Task: estimate the ML-r2SCAN result for Sc4Cu3Ga (R-3m).
Answer: reflectance (633 nm) 41.8 %

Q: What does ML-r2SCAN give for CaLa7Mg5Sc5 (Pmmn)?
A: The width of hyperbolic range is 0.000 eV.

Task: estimate the ML-r2SCAN result for BaSrW2O8 (I-4m2).
Answer: vibrational free energy (100 K) 59.6 meV/atom

Q: What does ML-r2SCAN give for Mg6Al9Cu5Sn5 (P42/mmc)?
A: The interband ε2 (2 eV) is 31.3.

Task: estimate the ML-r2SCAN result for ZrMo7S16 (Cm).
Answer: mean phonon frequency 277 cm-1

Task: estimate the ML-r2SCAN result for Bi2S2BrF (Pmm2).
Answer: r2SCAN gap without the coupling 1.62 eV

Task: estimate the ML-r2SCAN result for K3PO3Se (P21/m).
Answer: distance to the next valence band 0.003 eV

Task: estimate the ML-r²SCAN+U+rVV10 result for Mn2CrGe2Bi2O9 (P-1).
Answer: predicted least direct gap 1.68 eV